Approximate values from a learned model (not calculations).

ZrNi2Ga on In2AsP(001) by ML-DFT (r2SCAN) -> interfacial energy σ 0.03 J/m²
CdZnTe₂(110)–PtTe₂ interface by ML-DFT (r2SCAN) -> interfacial energy σ 0.61 J/m²
AlGaN₂(0001)–PdCu₃ interface by ML-DFT (r2SCAN) -> interfacial energy σ 1.48 J/m²
Ge(001)–Fe₃Pt interface by ML-DFT (r2SCAN) -> interfacial energy σ 1.59 J/m²
Ni2In3 on CdSe(10-10) by ML-DFT (r2SCAN) -> interfacial energy σ 0.64 J/m²
3C-SiC(110)–VAu₂ interface by ML-DFT (r2SCAN) -> interfacial energy σ 1.91 J/m²
AuPb2 on AlGaAs2(001) by ML-DFT (r2SCAN) -> interfacial energy σ 0.71 J/m²
Si(001)–TaB₂ interface by ML-DFT (r2SCAN) -> interfacial energy σ 1.42 J/m²
Ge(001)–CoGa interface by ML-DFT (r2SCAN) -> interfacial energy σ 0.86 J/m²
ZnO(0001̄)–Ni₃Si interface by ML-DFT (r2SCAN) -> interfacial energy σ 1.43 J/m²
Ge(111)–YGa₆ interface by ML-DFT (r2SCAN) -> interfacial energy σ 0.13 J/m²
GaN(0001)–ZrIr₃ interface by ML-DFT (r2SCAN) -> interfacial energy σ 1.45 J/m²